Ag6In9Y2Ba4 (P63/mmc)
functional: ML-r2SCAN meta-GGA
plasma frequency: 2.4 eV

scandium(III) selenide (Sc2Se3) (Pnma), substitutional Zr impurity at the Sc site (Zr(Sc)), in the growth regime where the defect forms most readily
functional: ML-r2SCAN with HSE06 band edges
remark: further charges may be stable
formation energy with the Fermi level at midgap: -0.3 eV

Cd2YLiTe4 (P-3m1)
functional: ML-r2SCAN+rVV10
estimated band gap E_g: 1.5 eV

TiZr3Hf2Ca2O14 (P222)
functional: ML-HSE06 hybrid DFT
high-frequency dielectric constant: 4.1

(10-10)-oriented Cr2PSe2 surface (R-3m)
functional: an ML model of the study of adsorption in HSE06+D4 (starting from r2SCAN's structures)
ΔE_H* (HSE06+D4): -0.4 eV

VCuSi2 (C2)
functional: ML-r2SCAN meta-GGA
shear modulus G: 110 GPa

amorphous SiO2/HfO2 with an oxide layer of 50% Al and 50% Ra
functional: ML-r2SCAN meta-GGA
remark: a learned potential made the glass; this method failed a lab check; the HfO2 is largely crystalline
ΔVt: -0.61 V

monolayer SnS2 on Cr(110)
functional: ML-r2SCAN+rVV10
work of adhesion W_adh for rigid separation: 7.6 J/m2

Sr3BaS4 (Cmmm), S vacancy (V(S))
functional: ML-DD-RSH-CAM
remark: further charges may be stable
ε(0/-1) − E_v: 4.2 eV

Ru(10-10) (P63/mmc) deposited on TiO2(101) (I41/amd), fit 2
functional: ML-r2SCAN+rVV10
remark: this method failed a lab check
separation work: 1.5 J/m2

interface between TaAl3 and Si(001), with interfacial Mo
functional: ML-r2SCAN with HSE06 band edges
remark: this method failed a lab check
n-type barrier height: 0.4 eV

TaB(010) (Cmcm) deposited on LuMg(100) (Pm-3m)
functional: ML-r2SCAN+rVV10
remark: this method failed a lab check
separation work: 4.0 J/m2

(110)-oriented SmLiS2 surface (P-1), from the bulk band edges
functional: ML-r2SCAN+rVV10
remark: 4f levels left out
VBM depth below vacuum: 5.6 eV

Ga3Ta on top of a-ZrO2
functional: ML-r2SCAN meta-GGA
remark: a learned potential made the glass
work of adhesion W_ad for rigid separation: 0.9 J/m2

Cs3TaO2Se2 (Pnma), temperature: 300
functional: ML-r2SCAN+rVV10
isotopically pure average lattice thermal conductivity at room temperature (r2SCAN, BTE): 0.4 W/(m·K)

CoPbF6·6H2O (P-1)
functional: ML-r2SCAN+U+rVV10
CBM effective mass: 1.8 m0

MnSmCsSe3 (Cmcm)
functional: ML-r2SCAN+rVV10
shear modulus G: 16 GPa

Sr-celsian (strontium aluminosilicate) (C2/c)
functional: ML-r2SCAN meta-GGA
static k value: 7

interface between ZrZn2 and ZnO(0001)
functional: ML-r2SCAN with HSE06 band edges
remark: this method failed a lab check
n-type barrier height: -1.0 eV

La0.5Y0.5Al0.75Sc0.25O3–BaxPb1−xHfO3 (x = 0.5) heterointerface grown on SrTiO3(001)
functional: an ML model of a dielectric-dependent hybrid + spin-orbit coupling
remark: this method failed a lab check
valence band offset (first layer relative to the second layer): -0.7 eV

GaOI (P3m1)
functional: ML-HSE06+D3
ΔH_f: -1.2 eV per atom

interface between TiAl(101) and YF3(111)
functional: ML-r2SCAN+rVV10 with HSE06 band edges
n-type barrier height: 3.3 eV

(100)-oriented SnAlZn2Ba surface (I4mm)
functional: ML-r2SCAN meta-GGA
E_ads(S) from r2SCAN: -2.2 eV

interface between IrSi and ZnO(10-10)
functional: ML-r2SCAN with HSE06 band edges
remark: this method failed a lab check
n-type barrier height: -0.1 eV